Properties predicted by machine learning for possibly hypothetical materials (not first-principles results)

With ML-r²SCAN, we obtain for Mn3NiIr12 (P4/mmm) a K of 280 GPa.

Calculations on La3Zn2 (P4/mmm) with ML-r²SCAN yield a K of 39 GPa.

Calculations on Zr2TaGa2 (P4/mbm, tetragonal) with ML-r²SCAN yield a K of 139 GPa.

Calculations on Dy2Hf5Mg2Ru2O18 (Cc, monoclinic) with ML-r²SCAN yield a K of 182 GPa.

With ML-r²SCAN, we obtain for La3Ir4In (P4/mmm, tetragonal) a K of 118 GPa.

With ML-r²SCAN, we obtain for Y2TiAl3 (R-3m, rhombohedral) a K of 83 GPa.

With ML-r²SCAN, we obtain for La3VInAu3 (R-3m, rhombohedral) a K of 69 GPa.

Calculations on Pd7InTe2 (I4/mmm, tetragonal) with ML-r²SCAN yield a K of 131 GPa.

Calculations on ZrO(CO3) (P21/c) with ML-r²SCAN yield a K of 105 GPa.

Calculations on Zn3PdP8 (P-1, triclinic) with ML-r²SCAN yield a K of 80 GPa.

Calculations on AlMnSi3 (Cmmm, orthorhombic) with ML-r²SCAN yield a K of 135 GPa.

With ML-r2SCAN+rVV10, we obtain for Sm2YSe3 (P-3m1, trigonal) a K of 83 GPa.

Calculations on BaLi4LuMn2Ni2 (Imm2, orthorhombic) with ML-r²SCAN yield a K of 36 GPa.

Calculations on Ag4Fe3O10 (I4/mmm, tetragonal) with ML-r2SCAN+U yield a K of 153 GPa.

With ML-r²SCAN, we obtain for HfV5CoRe3Pd12 (Pmmm, orthorhombic) a K of 201 GPa.

Calculations on NbCrC2 (R-3m, rhombohedral) with ML-r²SCAN yield a K of 272 GPa.

Calculations on Ag2MgGe (P6_3/mmc, hexagonal) with ML-r²SCAN yield a K of 77 GPa.

Calculations on Sr8Eu3SbPt2Au6 (C2/m, monoclinic) with ML-r2SCAN+rVV10 yield a K of 38 GPa.

Calculations on Ca2HfNpO6 (P2_1/c, monoclinic) with ML-r2SCAN+U yield a K of 152 GPa.

Calculations on Mo10H10AgYF4As4S (P2_12_12, orthorhombic) with ML-r2SCAN+rVV10 yield a K of 89 GPa.

With ML-r²SCAN, we obtain for Sr2Ni4Ge3Bi (P-4m2, tetragonal) a K of 87 GPa.

Calculations on In4Se3S3 (I41md) with ML-r2SCAN+rVV10 yield a K of 22 GPa.

With ML-r2SCAN+rVV10, we obtain for Ba2NdIn6GaPt3Se20 (P1, triclinic) a K of 36 GPa.

With ML-r²SCAN, we obtain for PuIn2Ge2 (P4/nmm, tetragonal) a K of 59 GPa.

With ML-r²SCAN, we obtain for BaY2ZrO6 (R3, rhombohedral) a K of 128 GPa.

With ML-r²SCAN, we obtain for LiNbO3 (Cmcm, orthorhombic) a K of 139 GPa.

Calculations on La4O4C3 (Amm2, orthorhombic) with ML-r²SCAN yield a K of 99 GPa.

Calculations on NdRh2Ge2 (I4/mmm, tetragonal) with ML-r²SCAN yield a K of 136 GPa.

Calculations on Tl2In3I5 (C2/m, monoclinic) with ML-r2SCAN+rVV10 yield a K of 17 GPa.

With ML-r²SCAN, we obtain for AcRuSn2 (Cmcm, orthorhombic) a K of 83 GPa.

Calculations on BaGa3Al (I4mm, tetragonal) with ML-r²SCAN yield a K of 54 GPa.

Calculations on LaMgRh2Al (P4/nmm) with ML-r²SCAN yield a K of 100 GPa.